Machine-learning estimates, not calculations

| Formula | Space group | Case | Functional | Migration barrier [eV] |
|---|---|---|---|---|
| ZrO2 | P42/nmc | Na migration by the interstitial mechanism, tetragonal, charge +1 | ML-predicted HSE06 | 1.89 |